Approximate values: calculated results with some random noise added.

Property: Schottky barrier Φ_p; system: P63/mmc Ti2AlN(0001) on P-43m Cu3NbS4(110) (remark: this method failed a lab check: a barrier's change between two metals on one substrate); approximate r²SCAN+rVV10 with HSE06 band edges value: 2.5 eV.
In this work, the metastable (4+/3+) thermodynamic transition level above the valence band edge for O on the N site neighboring a vacancy on the N sublattice in wurtzite gallium nitride (P63mc, #186) at the approximate DFT-r2SCAN level is -0.52 eV.
Approximate DFT-HSE06 predicts the E_seg (from bulk Ge) for Bi_Ge or Bi_Si at the Ge/Si0.25Ge0.75(001) heterointerface (1.59×10¹⁴ per cm²) (remark: the alloy is an ordered stand-in) to be about 0.00 eV.
The approximate r²SCAN+rVV10 with HSE06 band edges prediction for the hole barrier from WSe2 into PtTeSe of a vertical PtTeSe/WSe2 heterostructure of monolayers (remark: this method failed a lab check: barrier for holes) is about 0.41 eV.
The approximate r²SCAN with hybrid band edges result for the electron tunneling barrier of the interface between a-Er0.7Zn0.3O1.35 and Si (remark: a learned potential made the glass; this method failed its lab check; 4f levels left out) is 0.56 eV.
The approximate DFT-r2SCAN value of the maximum E_saddle among steps that move the dopant for V_Ta-mediated W_Ta diffusion in bcc tantalum is about 1.2 eV.
With exchange and correlation described by approximate DFT-r2SCAN, the ΔE_m for migration in the (0 0 1) plane for B migration by the interstitial mechanism in La2O3 (P-3m1, hexagonal, charge -1, unpaired electrons: 2) (remark: If the spin changes on the way, to 0 unpaired electrons, the barrier in r2SCAN could be as low as 1.32 eV; If the spin changes on the way, to 0 unpaired electrons, the barrier in HSE06 could be as low as 1.39 eV) is about 1.59 eV.
Note on Cl on the S site neighboring Ti on the Mo site in 2H-molybdenum disulphide: pairing energy for neutral pair from neutral constituents (positive = bound) with approximate DFT-HSE06 is 1.91 eV.
[approximate DFT-r2SCAN] The E_mig for 3D diffusion for Cu migration by the interstitial mechanism in SiC (F-43m, 3C, charge +1) is about 1.87 eV.
With approximate r²SCAN+rVV10 with HSE06 band edges, the electron barrier from As2Se3 into AlInAs2 for the AlInAs2(100) (P-4m2) [zincblende (110)]/As2Se3(010) (P21/c) interface is about -0.91 eV.
For Si on the Sb site neighboring a H interstitial in zinc blende gallium antimonide (F-43m, #216), the approximate DFT-HSE06 pairing energy for neutral pair from neutral constituents (positive = bound) is 1.70 eV.
At the approximate DFT-r2SCAN level, the (0/1-) thermodynamic transition level above the valence band edge for La on the Hf site neighboring Ti on the Hf site in zircon-type hafnium silicate is about 0.13 eV.
Here the electron injection barrier shift for the P-doped a-Ti0.50(Si,Ge)0.50/Si0.5Ge0.5 junction (dopant in place of Ge at film site 3, adjacent to 5 Ti and 2 Ge, sample 3) is given by approximate HSE06 (Ansatz, unrelaxed, k points: 2) as 0.1 eV.
